Task: estimate the ML-r2SCAN with HSE06 band edges result for a P atom occupying a Si lattice site in Y$_2$Si$_2$O$_7$ (P2$_1$/c) (in the growth environment that most promotes this defect) (remark: further charges may be stable).
Answer: formation energy with Fermi level in mid gap 0.03 eV

Q: What does ML-r2SCAN with HSE06 band edges give for F on S's site in Cu6As4S9 (P1) (in the growth that favours it most) (remark: further charges may be stable)?
A: The formation energy with Fermi level in mid gap is 1.09 eV.

Q: What does ML-r2SCAN with HSE06 band edges give for Ca on the Mg site in CaMg$_2$S$_3$ (P$\bar{3}$m1) (in the growth environment that most promotes this defect) (remark: further charges may be stable)?
A: The formation energy with Fermi level in mid gap is 0.11 eV.

Q: What does an ML model of the study of a defect (r2SCAN, against HSE06's band edges) give for a Sn atom occupying a Bi lattice site in YBiGeO$_5$ (Pbca) (remark: further charges may be stable)?
A: The defect's formation energy in mid-gap, under the growth that favours it is 1.38 eV.

Q: What does ML-r2SCAN+rVV10 with HSE06 band edges give for a F atom occupying a S lattice site in Mo$_2$Se$_3$S (P3m1) (in the growth environment that most promotes this defect) (remark: further charges may be stable)?
A: The formation energy with Fermi level in mid gap is 1.49 eV.

Q: What does ML-r2SCAN+rVV10 with HSE06 band edges give for a C atom occupying an O lattice site in PbO (P4/nmm) (in the growth environment that most promotes this defect) (remark: further charges may be stable)?
A: The formation energy with Fermi level in mid gap is 4.68 eV.

Task: estimate the ML-r2SCAN+rVV10 with HSE06 band edges result for a Cd vacancy in ZnCd$_2$Te$_2$Se (Cmc2$_1$) (in the growth environment that most promotes this defect) (remark: further charges may be stable).
Answer: formation energy with Fermi level in mid gap 1.12 eV

Q: What does ML-r2SCAN+rVV10 with HSE06 band edges give for interstitial H in InGaSe3S2 (Cc) (in the growth that favours it most) (remark: further charges may be stable)?
A: The formation energy with Fermi level in mid gap is 1.13 eV.